Values estimated by a neural network for known or invented materials:

According to ML-r²SCAN, FeIn$_2$TiTa$_3$Hf in P4/mmm, #123 has an interband ε$_2$ at 0.75 eV of 42.3.
At the ML-r²SCAN level, KRb2NaMn2Co2Se6 in P2 (at 300 K) shows a 50% thermal conductivity accumulation frequency of 30.5 cm-1.
According to ML-r²SCAN, Zn3As2S6 in R3 has a sub-bandgap reflectance of 0.178.
According to ML-r²SCAN, Zr$_7$Ge$_2$Ag$_2$ in Imm2, #44 has an interband ε$_2$ at 1.25 eV of 28.3.
According to ML-r²SCAN+U, Ho2AlVCu2O9 in C2/m has a vibrational free energy at 600 K of -46 meV/atom.
According to ML-r²SCAN, Fe$_3$V$_{12}$MnGe$_4$ in P4/m, #83 has a K of 143 GPa.
According to ML-r²SCAN, NiTlTe6 in R-3 has a density ρ of 7.33 g/cm^3.
According to ML-r²SCAN+SOC, Y$_2$RaO$_4$ in Fd$\bar{3}$m, #227 has a hole-band spin splitting of 0.00 meV.
At the ML-r²SCAN level, K2NaYb3Si3Se12 in Cc shows a width of the largest phonon bandgap of 119 cm-1.
According to ML-HSE06, Li3Pr2(BO3)3 in P21/c (remark: 4f levels left out) has a predicted energy gap including spin-orbit interaction of 6.39 eV.
According to ML-r²SCAN, Mn$_2$NiYb in Cmcm, #63 has an interband ε$_2$ at 1.25 eV of 27.8.
At the ML-r²SCAN level, In$_3$Au$_2$Ag$_4$ in P$\bar{1}$, #2 shows a volume-normalized absorption cross section of a small nanosphere in water (400–700 nm) of 13.4 μm²/μm³.
According to ML-r²SCAN+rVV10 with HSE06 band edges, Ca on Dy's site in RbDyTe2 in R-3m (in the growth that favours it most) (remark: further charges may be stable) has an E$_f$(q = +1, E$_F$ = E$_{VBM}$) of 1.12 eV.
According to ML-r²SCAN+SOC, BaV2O4 in Pbcm has a spin-splitting parameter α of the conduction band of 0.0000 eV Å.
At the ML-r²SCAN level, CaY6Si3B6O24Cl2 in P3m1 shows a minimal lattice thermal conductivity (k$_{min}$) of 1.76 W/m·K.
According to ML-r²SCAN+rVV10, GaAlBa$_3$B$_2$As$_2$Se$_{12}$ in Pnma, #62 has a specific isochoric heat capacity c$_v$ at T = 298 K of 0.294 kJ/(kg K).
At the ML-r²SCAN level, SrNb3Sn3 in P63/m shows a lowest principal unscreened plasma frequency of 1.57 eV.
At the ML-r²SCAN level, Zr$_{10}$Zn$_2$Co$_{10}$Tc$_{12}$B$_4$Au$_3$ in I4/mmm, #139 shows a vibrational free energy at 50 K of 38.9 meV/atom.
According to ML-r²SCAN shifted to the HSE06 gap, Li2SnF6 in P42/mnm has a predicted absorption onset relative to the band gap of 0.350 eV.
At the ML-r²SCAN level, CuDyGe in P$\bar{6}$2m, #189 shows a K of 99 GPa.
At the ML-DD-r²SCANH with spin-orbit coupling level, magnesium zirconate in R$\bar{3}$, #148 shows a difference between the lowest direct and fundamental band gaps (E$_{dir}$ − E$_g$) in DD-r2SCANH of 0.057 eV.
According to ML-r²SCAN+SOC, HgAg$_3$I$_3$ in C2/m, #12 has a linear spin-splitting coefficient for holes of 0.0000 eV Å.
At the ML-r²SCAN+rVV10 level, melt-quenched amorphous In–Te–Se (48 at.% In, 35 at.% Te and 17 at.% Se) (remark: a learned potential made the glass) shows a mean coordination number of 3.6.
According to ML-r²SCAN, Nb2ZrSb in Cmcm has an elastic modulus c$_{33}$ of 215 GPa.